Neural-network predictions for possibly hypothetical materials.

crystal; space group; system; functional; remark; transition level ε(+/0) measured from the VBM [eV]
O4SiZn2-II; -; Si_Zn; ML-r2SCAN with HSE06 band edges; further charges may be stable; 4.6
ScSbO4; Pnc2; interstitial Sb; ML-DD-RSH-CAM; further charges may be stable; 5.3
monoclinic ClErMoO4; C2/m, #12; S_Cl; ML-hybrid DFT (HSE06); "further charges may be stable; 4f levels left out"; 2.2
cubic O3Pr2; Ia-3, #206; O_i; ML-DD-RSH-CAM; "further charges may be stable; 4f levels left out"; 1.5
monoclinic As2BNa3; C2/c, #15; Cr_Na; ML-hybrid DFT (HSE06); further charges may be stable; 0.7
cubic Ba2MgO6W; Fm-3m, #225; N_O; ML-hybrid DFT (HSE06); further charges may be stable; 1.4
YSc3Se6; P21/m; Zr on Sc's site; ML-DD-RSH-CAM; further charges may be stable; 1.3
orthorhombic BBiCaO4; Ccc2, #37; Pr_Ca; ML-DD-RSH-CAM; "further charges may be stable; 4f levels left out"; 4.8
AgInS2; R-3m; interstitial H; ML-r2SCAN with HSE06 band edges; further charges may be stable; 0.9
monoclinic Cu3OPSe3; Cm, #8; Zn_Cu; ML-hybrid DFT (HSE06); further charges may be stable; 1.2
tetragonal ordered CuIn0.5Al0.5Te2; I-42m, #121; Sn_In; ML-DD-RSH-CAM; further charges may be stable; 0.8
TiZrBa2S6; R-3m; Re replacing S; ML-r2SCAN+rVV10 with HSE06 band edges; further charges may be stable; 0.8